In place of calculations or measurements, all entries below give a machine-learned model's estimate of what the named method would yield. Some random noise has been added.

When a S(N)-Bi(N) pair in gallium nitride (GaN) is treated with ML-HSE06 hybrid DFT, the E_b (neutral pair from neutral constituents, > 0 is attractive) is 0.2 eV.
According to ML-HSE06 hybrid DFT, the association energy (positive = bound) for neutral defects for Au$_\text{i}$-C$_\text{O}$ in hexagonal La$_2$O$_3$ equals 2.4 eV.
Using ML-HSE06 hybrid DFT, we find that the binding energy of the complex (energy released on pairing) for neutral defects for an interstitial manganese atom neighboring hydrogen incorporated on the oxygen sublattice in beta-Ga₂O₃ (C2/m) is 2.4 eV.
Our ML-HSE06 hybrid DFT estimate of the binding energy of the complex for neutral pair from neutral constituents (positive means attraction) for a sodium–bismuth defect pair (Na_i–Bi_Y) in cubic Y2O3 is 0.7 eV.
Property: complex binding energy (sum of the two neutral formation energies minus that of the neutral pair); system: the nearest-neighbour configuration of tin on the W sublattice and fluorine substituting for Se in monolayer WSe2; ML-HSE06 hybrid DFT value: 2.1 eV.
For the pairing energy (neutral defects, positive means attraction) for a nearest-neighbor Ru_i–Mn_i pair in rutile TiO2 (P42/mnm), the ML-HSE06 hybrid DFT value is about -0.30 eV.
For a complex of a substitutional vanadium impurity and interstitial Ni in cubic diamond (carbon), the pair binding energy (isolated defects minus complex) for neutral defects at the ML-HSE06 hybrid DFT level of theory is 3.3 eV.
The table lists the ML-HSE06 hybrid DFT association energy (neutral pair from neutral constituents, energy released on pairing) for Li$_{i}$–Y$_{Sr}$ in tetragonal TiSrO$_{3}$ (I4/mcm) as 1.5 eV.
Density functional theory with ML-HSE06 hybrid DFT puts the binding energy (positive if they attract) (between neutral defects) for the Li–H complex (Li(i)–H(i)) in CuAu-type InGaAs2 (alloy in an ordered configuration) at about 0.9 eV.
The E_bind (isolated defects minus complex) for neutral defects obtained with ML-HSE06 hybrid DFT for interstitial Fe next to interstitial Sc in rutile GeO2 (P42/mnm) is -0.25 eV.
Density functional theory with ML-HSE06 hybrid DFT puts the binding energy for neutral defects (isolated defects minus complex) for a Se–As defect pair (Se_{O}–As_{O}) in anatase TiO2 (I41/amd, no. 141) at 0.9 eV.
When La on In's site next to interstitial Ti in CuAu-I ordered InGaAs2 (P-4m2, an ordered alloy) is treated with ML-HSE06 hybrid DFT, the binding energy (neutral defects, energy cost of separating the pair) is 0.92 eV.
Turning to the cobalt-sodium pair (Co_i–Na_Hf) in o-HfO2 (#29), the ML-HSE06 hybrid DFT complex binding energy (energy cost of separating the pair) for neutral pair from neutral constituents amounts to 6.6 eV.
Our ML-HSE06 hybrid DFT estimate of the binding energy (positive if they attract) (between neutral defects) for the Cd-Hf pair (Cd_N–Hf_Si) in orthorhombic disilicon dinitride oxide (Si2N2O) (Cmc21, no. 36) is 1.5 eV.
In the case of the Bi_P–H_P center in zinc-blende indium monophosphide, the binding energy of the complex (positive means attraction) for neutral defects from ML-HSE06 hybrid DFT is about 0.6 eV.
Entry for the Sb_{As}–Moᵢ center in CuAu-I ordered In₀.₅Ga₀.₅As (ordered alloy): ML-HSE06 hybrid DFT pair binding energy for neutral pair from neutral constituents (> 0 is attractive) = 0.09 eV.
The ML-HSE06 hybrid DFT prediction for the pair binding energy (energy of the isolated neutral defects minus that of the neutral pair) of the nearest-neighbour configuration of silver substituting for Mo and lanthanum occupying one Mo site in monolayer MoSe2 is 1.2 eV.
